Rough figures, taken from calculations and perturbed at random

hafnon, HfSiO4, one N atom in place of a host O atom paired with N on the O sublattice at nearest-neighbour distance by approximate HSE06 → binding energy (positive if they attract) (N_O(0) + N_O(+1) → N_O–N_O(+1)) 2.59 eV
α-Al2O3, 1NN complex of an extra H atom between lattice sites with one Ge atom in place of a host Al atom by approximate HSE06 → binding energy (positive if they attract) (Ge_Al(+1) + H_i(-1) → Ge_Al–H_i(0)) 1.16 eV